Surrogate-model predictions.

We ran ML-r2SCAN+rVV10 with HSE06 band edges on SrBi2O4(100) [C2/m]/BeSe(110) [F-43m] and found that its valence band offset (SrBi2O4 relative to BeSe) is -0.76 eV.

When Cs2SiB4S9 in C2 is calculated with ML-HSE06, the predicted Eg is 3.69 eV.

We ran an ML model of a dielectric-dependent hybrid + spin-orbit coupling on the junction between Sr0.5Ba0.5TiO3 and Na0.5K0.5TaO3, (001) orientation, at the in-plane lattice constant of PrScO3 (remark: this method failed a lab check) and found that its conduction band offset (K0.5Na0.5TaO3 relative to Ba0.5Sr0.5TiO3) is 0.20 eV.

When Zr3Ir/α-Ga2O3(11-20) is calculated with ML-r2SCAN with HSE06 band edges (remark: this method failed a lab check), the n-type barrier height is 0.27 eV.

When TiPt8 on CdZnTe2(110) is calculated with ML-r²SCAN, the specific interfacial energy is 0.69 J m-2.

We ran ML-r2SCAN+rVV10 on Ni(111) on Ga-ended Ti2GaC(0001) (211 MAX structure) (remark: this method failed a lab check) and found that its reversible work per unit area to separate the interface into two free surfaces is 3.97 J m-2.

We ran ML-r²SCAN on Al alloyed with In (T = 850 K) and found that its Gibbs free energy of grain boundary segregation is -0.49 eV.

When SrSe in P213 is calculated with ML-r²SCAN, the bulk modulus K is 38.1 GPa.

We ran ML-r2SCAN with HSE06 band edges on terbium on the cadmium site (TbCd) in CdF4Na4O in P4_2/m (in the growth environment that most promotes this defect) (remark: further charges may be stable) and found that its formation energy with the Fermi level at midgap is 0.25 eV.

When glassy Ge0.42As0.19Te0.33Se0.06 is calculated with ML-HSE06 (remark: a learned potential made the glass), the predicted band gap Eg excluding band-tail states is 1.34 eV.

When the (001) facet of FrNb3O8 in Pnma is calculated with an ML model of the study of adsorption in HSE06+D4 (starting from r2SCAN's structures), the adsorption energy ΔE_H calculated with HSE06+D4 is 0.57 eV.

When a neutral rhodium vacancy (VRh) in Ag9Pt2RhSi12Y12 in Cmmm (under rhodium-rich conditions) is calculated with ML-r²SCAN, the formation energy E_f is 2.81 eV.

We ran ML-r²SCAN on KNaY2Pd2F12 in R3m and found that its electron band mass is 13.1 m₀.

We ran ML-r2SCAN with hybrid band edges on a GaN channel with an amorphous Sc0.7Ge0.3O1.65 dielectric (remark: a learned potential made the glass; this method failed a lab check) and found that its electron injection barrier is 1.74 eV.

We ran ML-r2SCAN+rVV10 on AgMg(110)/Y2Si2O7(110) (remark: this method failed a lab check) and found that its reversible work per unit area to separate the interface into two free surfaces is 0.88 J m-2.

We ran ML-r²SCAN on B2GeRh5Sc2 in P4/mbm and found that its predicted Eg is 0.00 eV.

When CuC4ONH7Br in C2/m is calculated with ML-r2SCAN and r2SCAN+rVV10, the εs is 3.89.

We ran ML-r²SCAN on a neutral germanium vacancy (VGe) in AlGe2Sr3 in Pnma (under germanium-rich conditions) and found that its formation energy E_f is 2.18 eV.

We ran ML-r2SCAN+rVV10 on CuPd(110)/Al-terminated Ti3AlC2(0001) (remark: this method failed a lab check) and found that its reversible work per unit area to separate the interface into two free surfaces is 3.88 J m-2.

When a selenium self-interstitial (Se_i) in AgGaSe2 in I-42d (in the growth environment that most promotes this defect) is calculated with ML-r2SCAN+rVV10 with HSE06 band edges (remark: further charges may be stable), the formation energy with the Fermi level at midgap is 1.62 eV.

We ran ML-r2SCAN+rVV10 on glassy Ge0.83Ti0.17O2 (remark: a learned potential made the glass) and found that its energy of formation from the elements is -1.96 eV atom⁻¹.

We ran ML-r²SCAN on RuAl/InAs(110) and found that its specific interfacial energy is 1.03 J m-2.

When the (010) facet of brownmillerite AlCa2FeO5 (from the bulk band edges) is calculated with ML-r2SCAN+U, the VBM depth below vacuum is 6.04 eV.

We ran ML-r2SCAN+rVV10 on Pm-3m RbCaF3(110) on P3221 SiO2(01-11) (remark: this method failed a lab check) and found that its work per unit area to separate the interface into two free surfaces is 1.61 J m-2.